compound  symmetry  method  remark  result
Hf(0001)/ZrSiO4(100) (zircon type) interface  -  ML-r2SCAN+rVV10  this method failed a lab check  ideal work of separation 1.79 J/m2
AlSiON glass (24.8 at.% Al, 15.9 at.% Si, 39.7 at.% O and 19.6 at.% N)  -  ML-r2SCAN+rVV10  a learned potential made the glass  modulus of elasticity in tension 166 GPa
(0001)-oriented Y5MnCo6Au2 surface  No. 164  ML-RPBE  -  surface energy γ 1.09 J/m2
(100)-oriented MgSiB7C surface  No. 68  ML-DFT-r2SCAN  -  surface energy γ 2.49 J/m2
As-Se-S-Te glass (36 at.% Se, 20 at.% S and 7 at.% Te, balance As)  -  ML-DFT-r2SCAN  a learned potential made the glass  static relative permittivity εr 11.5
YBi2O4Br  P4/mmm  ML-DFT-r2SCAN  -  ε∞ (r2SCAN) 5.33
(101)-oriented ReGe2 surface  No. 63  ML-DFT-r2SCAN  -  surface energy γ 1.30 J/m2
La3Se7 glass  -  ML-r2SCAN+rVV10  a learned potential made the glass  modulus of elasticity in tension 39.7 GPa